Surrogate-model predictions for known or invented materials.

We ran ML-r²SCAN+rVV10 on a Pb(111) (Fm$\bar{3}$m)/V$_{3}$Sn(110) (Pm$\bar{3}$n) junction (remark: this method failed a lab check) and found that its work of separation per unit area is 2.8 J/m². We ran ML-r²SCAN+rVV10 on P213 RuSi(100) on I-42d AgGaSe2(101) (remark: this method failed a lab check) and found that its work of separation per unit area is 1.5 J/m². We ran ML-r²SCAN+rVV10 on a ZnGeP$_{2}$(110) (I$\bar{4}$2d)/RbTmS$_{2}$(10$\bar{1}$4) (R$\bar{3}$m) junction (remark: this method failed a lab check) and found that its work of separation per unit area is 0.6 J/m². We ran ML-r²SCAN+rVV10 on Fm-3m CaTe(100) on I-43m Li3NbO4(100) (remark: this method failed a lab check) and found that its work of separation per unit area is 0.5 J/m². When a Ba$_{3}$Nb$_{2}$O$_{8}$(01$\bar{1}$2) (R$\bar{3}$m)/AgAlTe$_{2}$(101) (I$\bar{4}$2d) junction is calculated with ML-r²SCAN+rVV10 (remark: this method failed a lab check), the work of separation per unit area is 0.8 J/m². When a Cu$_{3}$Sn(100) (Pmmn)/ScNi$_{2}$(110) (Fd$\bar{3}$m) junction is calculated with ML-r²SCAN+rVV10 (remark: this method failed a lab check), the work of separation per unit area is 3.3 J/m². We ran ML-r²SCAN+rVV10 on a Ti$_{2}$C(111) (Fd$\bar{3}$m)/Ru(0001) (P6$_{3}$/mmc) junction (remark: this method failed a lab check) and found that its work of separation per unit area is 5.8 J/m². When a Ti(10$\bar{1}$0) (P6$_{3}$/mmc)/NdSF(001) (P4/nmm) junction is calculated with ML-r²SCAN+rVV10 (remark: this method failed a lab check), the work of separation per unit area is 2.2 J/m². We ran ML-r²SCAN+rVV10 on a TaSb$_{2}$(10$\bar{1}$) (C2/m)/Y$_{2}$C(0001) (R$\bar{3}$m) junction (remark: this method failed a lab check) and found that its work of separation per unit area is 2.3 J/m². We ran ML-r²SCAN+rVV10 on P4/mcc TaTe4(100) on P42/n Zr3Ge(110) (remark: this method failed a lab check) and found that its work of separation per unit area is 2.7 J/m². When a RbTbSe$_{2}$(0001) (R$\bar{3}$m)/AgInSe$_{2}$(110) (I$\bar{4}$2d) junction is calculated with ML-r²SCAN+rVV10 (remark: this method failed a lab check), the work of separation per unit area is 0.3 J/m². When Pm-3m HoHg(110) on I-42d AgGaSe2(101) is calculated with ML-r²SCAN+rVV10 (remark: this method failed a lab check), the work of separation per unit area is 1.7 J/m². When a TaB$_{2}$(10$\bar{1}$1) (P6/mmm)/LaOS(201) (Cmce) junction is calculated with ML-r²SCAN+rVV10 (remark: this method failed a lab check), the work of separation per unit area is 1.4 J/m². We ran ML-r²SCAN+rVV10 on an Ag(100) (Fm$\bar{3}$m)/HfS$_{2}$(0001) (P$\bar{3}$m1) junction (remark: this method failed a lab check) and found that its work of separation per unit area is 0.8 J/m². When a ZnSb$_{2}$O$_{6}$(100) (P4$_{2}$/mnm)/RhF$_{3}$(01$\bar{1}$2) (R$\bar{3}$c) junction is calculated with ML-r²SCAN+rVV10 (remark: this method failed a lab check), the work of separation per unit area is 2.1 J/m². We ran ML-r²SCAN+rVV10 on a CoSi$_{2}$(110) (Fm$\bar{3}$m)/CrSi$_{2}$(10$\bar{1}$0) (P6$_{2}$22) junction (remark: this method failed a lab check) and found that its work of separation per unit area is 3.5 J/m². When a MoTe$_{2}$(001) (P2$_{1}$/m)/AlGaAs$_{2}$(100) (P$\bar{4}$m2) [zincblende (110)] junction is calculated with ML-r²SCAN+rVV10 (remark: this method failed a lab check), the work of separation per unit area is 0.3 J/m². When R-3m RbLaO2(0001) on R3m KBrO3(11-20), fit 2 is calculated with ML-r²SCAN+rVV10 (remark: this method failed a lab check), the work of separation per unit area is 0.2 J/m². We ran ML-r²SCAN+rVV10 on a NaRhO$_{2}$(0001) (R$\bar{3}$m)/TiO$_{2}$(110) (P4$_{2}$/mnm) junction (remark: this method failed a lab check) and found that its work of separation per unit area is 1.0 J/m². We ran ML-r²SCAN+rVV10 on a MoSi$_{2}$(001) (I4/mmm)/GaAs(110) (F$\bar{4}$3m) junction (remark: this method failed a lab check) and found that its work of separation per unit area is 1.4 J/m². We ran ML-r²SCAN+rVV10 on a La$_{2}$Si$_{2}$O$_{7}$(001) (P2$_{1}$/c)/NbN(10$\bar{1}$1) (P$\bar{6}$m2) junction (remark: this method failed a lab check) and found that its work of separation per unit area is 2.2 J/m². When a FeSe$_{2}$(101) (Pnnm)/Si$_{3}$N$_{4}$(10$\bar{1}$0) (P31c) junction is calculated with ML-r²SCAN+rVV10 (remark: this method failed a lab check), the work of separation per unit area is 1.1 J/m². We ran ML-r²SCAN+rVV10 on a Ti$_{3}$InN(100) (Pm$\bar{3}$m)/MgAl$_{2}$O$_{4}$(110) (Fd$\bar{3}$m) junction (remark: this method failed a lab check) and found that its work of separation per unit area is 1.9 J/m². When a Sr$_{2}$Ge(010) (Pnma)/TlInSe$_{2}$(100) (I4/mcm) junction is calculated with ML-r²SCAN+rVV10 (remark: this method failed a lab check), the work of separation per unit area is 1.1 J/m². When a Ti$_{2}$AlC(0001) (P6$_{3}$/mmc)/SrZnO$_{2}$(100) (Pnma) junction, lattice match 2 is calculated with ML-r²SCAN+rVV10 (remark: this method failed a lab check), the work of separation per unit area is 2.5 J/m². When I4/mcm W5Si3(110) on Fdd2 Ba3P4(110) is calculated with ML-r²SCAN+rVV10 (remark: this method failed a lab check), the work of separation per unit area is 2.1 J/m². When a W(110) (Im$\bar{3}$m)/BeTe(110) (F$\bar{4}$3m) junction is calculated with ML-r²SCAN+rVV10 (remark: this method failed a lab check), the work of separation per unit area is 2.0 J/m². When a TiSi(210) (Pnma)/InGe(001) (Cmcm) junction is calculated with ML-r²SCAN+rVV10 (remark: this method failed a lab check), the work of separation per unit area is 1.6 J/m². We ran ML-r²SCAN+rVV10 on a Ti$_{2}$N(110) (P4$_{2}$/mnm)/RbSmSe$_{2}$(10$\bar{1}$4) (R$\bar{3}$m) junction (remark: this method failed a lab check) and found that its work of separation per unit area is 1.5 J/m². We ran ML-r²SCAN+rVV10 on P4/mmm FePd(100) on Pnma Sr3GeO(010) (remark: this method failed a lab check) and found that its work of separation per unit area is 1.7 J/m². We ran ML-r²SCAN+rVV10 on cubic Rb2PtCl6(111) covered by B1 KF(100) (remark: this method failed a lab check) and found that its work of separation per unit area is 0.2 J/m². When a Li(100) (Im$\bar{3}$m)/Ba$_{2}$TiO$_{4}$(10$\bar{1}$) (P2$_{1}$/c) junction is calculated with ML-r²SCAN+rVV10 (remark: this method failed a lab check), the work of separation per unit area is 0.9 J/m².